Machine-learning estimates, not calculations

the MAX-phase Ti<sub>2</sub>AlN(0001)/tetragonal tantalum dioxide (100) interface was studied in ML-r2SCAN+rVV10, where its work of separation equals 4.39 J/m².
Within ML-r2SCAN+rVV10, rock salt-structured zirconium carbide (110) with a nickel(001) overlayer (remark: this method has passed no lab check, and failed one on pairs that react) is found to have a work of separation of 4.62 J/m².
the body-centered tetragonal indium(101)/cubic YPd<sub>3</sub>(111) interface was studied in ML-r2SCAN+rVV10, where its work of separation equals 2.34 J/m².
the CsCl-type HoHg(110)/tetragonal K<sub>2</sub>MgH<sub>4</sub>(001) interface was studied in ML-r2SCAN+rVV10 (remark: this method failed a lab check: work of separation), where its work of separation equals 0.61 J/m².
Within ML-r2SCAN+rVV10, the monoclinic lithium orthotantalate (001)/orthorhombic potassium aurate (010) interface is found to have a work of separation of 0.28 J/m².
N-terminated antiperovskite-structured Ti<sub>3</sub>AlN(111) with a titanium(0001) overlayer was studied in ML-r2SCAN+rVV10 (remark: this method has passed no lab check, and failed one on pairs that react), where its work of separation equals 4.52 J/m².
Within ML-r2SCAN+rVV10, the MoSi2-type TaNi<sub>2</sub>(110)/α-Ti<sub>3</sub>SiC<sub>2</sub>(0001) interface is found to have a work of separation of 4.61 J/m².
Within ML-r2SCAN+rVV10, the fcc gold(111)/cubic scandium dodecaboride (110) interface is found to have a work of separation of 2.8 J/m².
Within ML-r2SCAN+rVV10, the tetragonal Nb<sub>5</sub>Se<sub>4</sub>(110)/fcc lead(110) interface is found to have a work of separation of 0.73 J/m².
Within ML-r2SCAN+rVV10, WSi-terminated W5Si3-structured pentatungsten trisilicide (110) with a cobalt(0001) overlayer (remark: this method has passed no lab check, and failed one on pairs that react) is found to have a work of separation of 4.64 J/m².
Within ML-r2SCAN+rVV10, the rhombohedral Ti<sub>5</sub>Al<sub>2</sub>C<sub>3</sub>(0001)/cubic MgPd(110) interface is found to have a work of separation of 3.24 J/m².
the C15 YPt<sub>2</sub>(100)/cubic strontium fluoride (110) interface was studied in ML-r2SCAN+rVV10 (remark: this method failed a lab check: work of separation), where its work of separation equals 1.16 J/m².
Within ML-r2SCAN+rVV10, the AlB2-type yttrium disilicide (10-11)/orthorhombic chromium monoboride (010) interface is found to have a work of separation of 3.57 J/m².
Within ML-r2SCAN+rVV10, the fcc nickel(111)/C49 zirconium disilicide (010) interface is found to have a work of separation of 4.75 J/m².
Within ML-r2SCAN+rVV10, Fm-3m Co2MnGe(110) on C2/c MgGeO3(110) (remark: this method failed a lab check: work of separation) is found to have a work of separation of 0.92 J/m².
the trigonal silver subfluoride (01-11)/fcc copper(100) interface was studied in ML-r2SCAN+rVV10, where its work of separation equals 2.08 J/m².
Within ML-r2SCAN+rVV10, the tetragonal cadmium tin arsenide (110)/rhombohedral bismuth selenide (0001) interface is found to have a work of separation of 0.24 J/m².
Within ML-r2SCAN+rVV10, Pnma Co2Si(100) on C2/m In2Ge2O7(111) (remark: this method failed a lab check: work of separation) is found to have a work of separation of 2.32 J/m².
Within ML-r2SCAN+rVV10, C40-structured tantalum disilicide (0001) with an antimony(0001) overlayer (remark: this method has passed no lab check, and failed one on pairs that react) is found to have a work of separation of 1.22 J/m².
Fm-3m Li2O(111) on I4/mmm Rb2HgO2(001) was studied in ML-r2SCAN+rVV10, where its work of separation equals 0.29 J/m².
Within ML-r2SCAN+rVV10, the 1T-PdTe<sub>2</sub>(0001)/tetragonal MnIr(110) interface is found to have a work of separation of 2.39 J/m².
the orthorhombic chromium monoboride (111)/tetragonal molybdenum disilicide (001) interface was studied in ML-r2SCAN+rVV10, where its work of separation equals 3.54 J/m².
Within ML-r2SCAN+rVV10, the tetragonal InGaAs<sub>2</sub>(100) [zincblende (110)]/monoclinic gallium oxide (100) interface is found to have a work of separation of 0.41 J/m².
Within ML-r2SCAN+rVV10, the hexagonal ruthenium(0001)/hexagonal scandium diboride (11-20) interface is found to have a work of separation of 4.6 J/m².
Ama2 Sr2GeSe4(010) on Ama2 Sr2SnS4(010) was studied in ML-r2SCAN+rVV10, where its work of separation equals 1.11 J/m².
the fcc rhodium(111)/trigonal CaMg<sub>2</sub>Sb<sub>2</sub>(0001) interface was studied in ML-r2SCAN+rVV10 (remark: this method failed a lab check: work of separation), where its work of separation equals 2.19 J/m².
the hexagonal tantalum diboride (10-12)/cubic scandium antimonide (100) interface was studied in ML-r2SCAN+rVV10, where its work of separation equals 2.08 J/m².
Within ML-r2SCAN+rVV10, P63/mmc Cd(0001) on R-3m GaGeTe(0001) (remark: this method failed a lab check: work of separation) is found to have a work of separation of 0.35 J/m².
Within ML-r2SCAN+rVV10, C2/m CuAl(11-2) on Cmcm FeAl6(100) is found to have a work of separation of 2.73 J/m².
the WC-type molybdenum phosphide (0001)/cubic vanadium nitride (100) interface was studied in ML-r2SCAN+rVV10, where its work of separation equals 4.04 J/m².
P63/mmc Tm(0001) on Pnma PbBr2(001) was studied in ML-r2SCAN+rVV10 (remark: this method failed a lab check: work of separation), where its work of separation equals 1.88 J/m².
Within ML-r2SCAN+rVV10, P4/nmm CuMnAs(100) on F-43m BP(111)B (remark: this method failed a lab check: work of separation) is found to have a work of separation of 1.84 J/m².